monoclinic Ga₂O₃(100) with a BaTe(100) overlayer / ML-r²SCAN+rVV10 / interface dipole Δ: -0.5 eV
MgGeN₂(010) with an Ag₂BaS₂(0001) overlayer / ML-r²SCAN+rVV10 / interface dipole Δ: -0.4 eV
AlGaN₂(010) [wurtzite (10-10)] with a Nb₃Si₂(100) overlayer / ML-r²SCAN+rVV10 / interface dipole Δ: -0.8 eV
R-3m KNdS2(10-14) on P-4m2 AlInAs2(100) [zincblende (110)] / ML-r²SCAN+rVV10 / interface dipole Δ: -1.5 eV
P4/nmm TmOI(001) on I-4 InPS4(100) / ML-r²SCAN+rVV10 / interface dipole Δ: -0.1 eV
Ca₂ZnN₂(001) with a Sb(0001) overlayer / ML-r²SCAN+rVV10 / interface dipole Δ: 2.2 eV
Cs₂TeCl₆(100) with a Cu₃Sn(001) overlayer / ML-r²SCAN+rVV10 / interface dipole Δ: 1.0 eV
R-3m RbTmS2(0001) on P-4m2 AlInP2(100) [zincblende (110)] / ML-r²SCAN+rVV10 / interface dipole Δ: -2.5 eV
SiC(100) (F4̄3m) with a LaZn(100) overlayer / ML-r²SCAN+rVV10 / interface dipole Δ: -2.4 eV
F-43m BP(110) on Pnma GeS(100) / ML-r²SCAN+rVV10 / interface dipole Δ: 0.9 eV
MgTe₂O₅(010) with a Ca₃SiO(110) overlayer / ML-r²SCAN+rVV10 / interface dipole Δ: -1.5 eV
Fm-3m Al(110) on Pnnm RuP2(010), fit 2 / ML-r²SCAN+rVV10 / interface dipole Δ: -0.9 eV
WO₃(001) with an YF₃(101) overlayer / ML-r²SCAN+rVV10 / interface dipole Δ: 0.1 eV
CdSnP₂(110) with a Mg₃Sb₂(0001) overlayer, fit 3 / ML-r²SCAN+rVV10 / interface dipole Δ: -1.4 eV
Tm₂O₂S(0001) with a cubic C(110) overlayer / ML-r²SCAN+rVV10 / interface dipole Δ: 1.7 eV
Fm-3m SrF2(110) on Pn-3m Cu2O(111) / ML-r²SCAN+rVV10 / interface dipole Δ: -1.7 eV
R-3m AgScO2(01-12) on Fm-3m SrO(100) / ML-r²SCAN+rVV10 / interface dipole Δ: 1.6 eV
InGaSb₂(100) [zincblende (110)] with a BaI₂(101) overlayer / ML-r²SCAN+rVV10 / interface dipole Δ: 0.0 eV
InGaAs₂(100) [zincblende (110)] with a ZnSe(110) overlayer / ML-r²SCAN+rVV10 / interface dipole Δ: 0.2 eV
hexagonal GaN(101̄0) with a Ta₆S(101̄) overlayer / ML-r²SCAN+rVV10 / interface dipole Δ: -0.4 eV
SiSe₂(100) with a WO₃(001) overlayer / ML-r²SCAN+rVV10 / interface dipole Δ: 0.6 eV
Si₃Ge(112) [diamond structure (110)] with a PbTi₃O₇(100) overlayer / ML-r²SCAN+rVV10 / interface dipole Δ: -1.2 eV
GeSe(100) with a ZrAl₃(001) overlayer / ML-r²SCAN+rVV10 / interface dipole Δ: 0.1 eV
K₂HgO₂(001) with a CoSn₂(101) overlayer / ML-r²SCAN+rVV10 / interface dipole Δ: 2.1 eV